Note: every value here is a machine-learned estimate of the named method's result; none was calculated or measured. Some random noise has been added.

When Ge on the Si sublattice at the boundary between Si(110) and a film of NbH2 (remark: an idealized interface) is treated with ML-estimated r2SCAN, the segregation energy (energy change on moving the dopant from inside the semiconductor to its most stable interface site) is -0.4 eV.
This section concerns an interstitial S atom at the SiGe(001) face beneath a layer of Ru (remark: an idealized interface), whose interface segregation energy (referenced to the dopant inside the semiconductor, negative if the best interface site attracts it) in ML-estimated r2SCAN is about -3.4 eV.
Turning to the CoSi2/Si(111) heterointerface hosting a single Ru interstitial (remark: an idealized interface), the ML-estimated r2SCAN segregation energy amounts to -2.51 eV.
The short answer is that the ML-estimated r2SCAN energy of segregation (dopant at the optimal interface site minus dopant in the semiconductor) for Bi at a site normally held by Si at the plane of contact between Ti3Pt5 and Si(111) (remark: an idealized interface) is about -1.4 eV.
The ML-estimated r2SCAN number for the interface segregation energy of the Fe_i defect at the plane of contact between Tl (hcp) and Ge(110) (remark: an idealized interface) is -1.3 eV.
